Estimates, from a fitted model

Each compound, then its ML-estimated Debye temperature θ_D [K]
Mn$_{1.8275}$Ni$_{0.3225}$B$_2$Pt$_5$, 264
Ga$_2$Fe, 401
NaNiIr$_2$AuS$_6$, 244
LuTlAl4, 281
Ti$_5$SiSn$_2$, 385
BaCo2Sb2, 247
Li(CuGe)$_2$, 319
NaRbH$_4$SO$_5$, 310
LuIrGe$_3$, 262
BaTiNiO$_6$, 380
BeGeP2, 554
PrMnPt$_4$, 259
CaOs3Si2, 339
Fe$_2$YC, 407
SrRu$_2$, 217
HoHg$_{0.06}$Zn$_{0.94}$, 255
AlP$_2$, 533
W$_5$SnB$_2$, 368
BaPt$_2$Cd$_2$, 178
ZrP$_{1.44}$S$_{0.56}$, 472
KTl (space group P4/mmm, No. 123), 123
ZnInAgSe$_3$ (space group F-43m, No. 216), 195
PdW, 372
Tb$_{1.81}$Fe$_{0.19}$GeC, 338
GdCu$_{0.6}$Ag$_{0.4}$As$_2$, 256
La2Ni5Cu5, 309
CoBi2, 199
NdAs2Ti2 (space group P4/mbm), 324
PCu, 346
Ta7Sc3, 199
CeMg$_2$Ru$_2$, 237
Co6 Dy1 Ge4, 413